Estimates from a network trained on simulations for known or invented materials.

ML-r²SCAN predicts that crystalline MoTaN2 on amorphous Al2O3 with 4.5 O/nm² between them (remark: a learned potential made the glass) has a W<sub>sep</sub> (unrelaxed) of 3.75 J m⁻². ML-r²SCAN predicts that CeZn2In6Ag13 (P2/m) has a bulk modulus of 83 GPa.